Estimated by a model fitted to DFT

compound	symmetry	case	functional	remark	result
zircon-type hafnium orthosilicate	-	Sc_Hf-Fe_i associate	estimated HSE06	-	E_b (Sc_Hf (q = -1) + Fe_i (q = +1) → (Sc_Hf-Fe_i) (q = 0), positive if bound) 0.71 eV
4H-SiC	P63mc	Se on C's site next to interstitial Na	surrogate HSE06	-	E_b (Se_C (q = +2) + Na_i (q = +1) → (Se_C-Na_i) (q = +3), positive if bound) -0.82 eV
monoclinic HfO2	P21/c	interstitial Mn next to interstitial N	ML-estimated HSE06	shallow levels aren't counted	(−1/−2) CTL below the CBM 2.03 eV
zinc-blende Si0.5Ge0.5	-	Ga_Si-Ni_i associate, an ordered alloy	ML-estimated HSE06	-	E_b (Fermi energy at the valence band edge, positive if bound) 0.52 eV
monoclinic zirconium dioxide	-	Li_Zr-H_i associate	surrogate HSE06	shallow levels aren't counted	(0/−2) CTL above the VBM 1.5 eV
cubic boron arsenide	-	Ba_B-Fe_B associate	surrogate HSE06	-	E_b (neutral pair from neutral constituents, positive if bound) 1.4 eV
α-quartz silicon dioxide	-	As_Si-Li_i associate	ML-estimated HSE06	shallow levels aren't counted	(+1/0) CTL above the VBM 2.85 eV
tungstenite (tungsten disulphide)	No. 194	Mo_W-Re_W associate	surrogate HSE06	-	E_b (Mo_W (q = 0) + Re_W (q = -1) → (Mo_W-Re_W) (q = -1), positive if bound) -0.15 eV
beta-Ga2O3	C2/m	S on O's site next to interstitial N	ML-estimated HSE06	-	E_b (S_O (q = +4) + N_i (q = +1) → (S_O-N_i) (q = +5), positive if bound) -0.09 eV
wurtzite zinc(II) oxide	No. 186	Sb_Zn-K_i associate	ML-predicted HSE06	shallow levels aren't counted	(+2/+1) CTL below the CBM 0.18 eV
wurtzite aluminum nitride	-	B_Al-Mn_i associate	surrogate HSE06	shallow levels aren't counted	(0/−1) CTL above the VBM 5.33 eV
rock-salt titanium mononitride	-	oxygen–vacancy pair moving on the titanium sublattice	surrogate r²SCAN	-	migration barrier 4.02 eV
alpha-SnO	P4/nmm	Si on Sn's site next to a vacancy of O	ML-estimated HSE06	-	E_b (Si_Sn (q = 0) + V_O (q = 0) → (Si_Sn-V_O) (q = 0), positive if bound) 0.08 eV
zinc-blende gallium antimonide	-	interstitial cobalt (Co_i) diffusion, 1+ charge state	ML-predicted r²SCAN	-	migration barrier 0.43 eV
bixbyite indium(III) oxide	-	S_O-Cr_i associate	ML-predicted HSE06	-	E_b (S_O (q = 0) + Cr_i (q = +1) → (S_O-Cr_i) (q = +1), positive if bound) 0.19 eV
InGaZnO4	P2/m	vacancy of Ga next to interstitial O, an ordered alloy	ML-estimated HSE06	-	E_b (neutral pair from neutral constituents, positive if bound) 1.54 eV
cubic diamond (carbon)	-	La_C-N_C associate	ML-HSE06	-	E_b (La_C (q = 0) + N_C (q = +1) → (La_C-N_C) (q = +1), positive if bound) 3.1 eV
wurtzite GaN	P63mc	Zn on Ga's site next to interstitial Cu	ML-estimated HSE06	shallow levels aren't counted	(+1/0) CTL above the VBM 1.21 eV
CuAu-I ordered InGaAs2	P-4m2	Mg on In's site next to Si on Ga's site, an ordered alloy	ML-estimated HSE06	-	E_b (Mg_In (q = -1) + Si_Ga (q = +1) → (Mg_In-Si_Ga) (q = 0), positive if bound) 0.27 eV
ordered Hf0.5Zr0.5O2	No. 7	Be_Zr-I_O associate, an ordered alloy	ML-estimated HSE06	-	E_b (neutral pair from neutral constituents, positive if bound) 6.36 eV
copper(I) oxide	No. 224	Mn_Cu-Na_i associate	ML-HSE06	-	E_b (Mn_Cu (q = +1) + Na_i (q = +1) → (Mn_Cu-Na_i) (q = +2), positive if bound) -0.46 eV
wurtzite beryllia	No. 186	V_O-Li_i associate	ML-HSE06	shallow levels aren't counted	(−1/−3) CTL above the VBM 8.1 eV
hexagonal germania	-	S_O-S_O associate	ML-estimated HSE06	-	E_b (neutral pair from neutral constituents, positive if bound) 0.17 eV
MoS2	P63/mmc	Ta migration by the interstitial mechanism, bulk 2H, charge +2	ML-predicted r²SCAN	-	migration barrier 1.57 eV